A fitted model's guesses for materials that may not exist (not first-principles results):

melt-quenched amorphous Sn0.54Al0.29Zn0.17O1.685 was studied in ML-DFT (r2SCAN) (remark: a learned potential made the glass), where its static relative permittivity equals 13.

melt-quenched amorphous Ta0.63Zr0.27Bi0.08Ga0.02O2.265 was studied in ML-DFT (r2SCAN) (remark: a learned potential made the glass), where its static relative permittivity equals 20.

Within ML-DFT (r2SCAN), amorphous Si89Au11 oxide (remark: a learned potential made the glass) is found to have a static relative permittivity of 4.3.

amorphous Ge77Zr17Zn6 oxide was studied in ML-DFT (r2SCAN) (remark: a learned potential made the glass), where its static relative permittivity equals 8.

Within ML-DFT (r2SCAN), melt-quenched amorphous Ge15In46Sb10Te29 (remark: a learned potential made the glass) is found to have a static relative permittivity of 30.

amorphous In42Bi26Sn21Zr11 oxide was studied in ML-DFT (r2SCAN) (remark: a learned potential made the glass), where its static relative permittivity equals 20.

melt-quenched amorphous Si0.65Ti0.23B0.07Na0.05O1.89 was studied in ML-DFT (r2SCAN) (remark: a learned potential made the glass), where its static relative permittivity equals 5.9.

Within ML-DFT (r2SCAN), melt-quenched amorphous Si0.56Ca0.44OxNy (N/(N+O) = 0.12) (remark: a learned potential made the glass) is found to have a static relative permittivity of 9.